Estimates, from a fitted model

For each compound: ML-estimated highest phonon frequency [cm⁻¹]; ML-estimated bulk modulus [GPa]; ML-estimated ΔH_f [eV atom⁻¹]; ML-estimated total thermal conductivity [W/(cm K)]; ML-estimated melting point [K]
GeSeSm, 210 79 -1.4 0.119 1700
Br6Cs2Re, 230 12.8 -1.3 0.0056 910
KMnNb6P6Rb2, 430 61 -0.76 0.0443 1600
Mg2As0.6P1.4O7, 1200 112 -2.7 0.0356 1500
FOTl, 500 125 -1.3 0.0308 1100
Ag2GeF6, 630 42.1 -2.0 0.0111 700
F2Lu, 390 88 -3.6 0.117 1500
Pb0.4Sn0.4In0.16Si0.04Te, 84 35.7 -0.33 0.0080 960
CdO6Pr2Sn, 640 146 -2.8 0.0278 2100
BaLi2O7V2, 950 47.2 -2.7 0.0191 1200
EuH3Li2O7P2Rb, 2000 40.7 -2.2 0.0160 960
ZrSi0.95Ge0.05Se, 350 90 -1.2 0.194 1900
Cl4PtRb2, 330 13.4 -1.6 0.0091 780
O4Pd3, 600 174 -0.51 0.132 1400
RbNdSe4, 240 34.8 -1.3 0.0100 1200
Ag0.9K0.1Cl, 200 35.5 -0.78 0.00342 680